Machine-learning estimates, not calculations

compound	theory	work of separation [J/m²]
Pm3̄m SrTiO₃(110)/F4̄3m GaSb(110)	surrogate r²SCAN+rVV10	0.47
Pa3̄ CuS₂(110)/Fm3̄m NbC(100)	surrogate r²SCAN+rVV10	1.14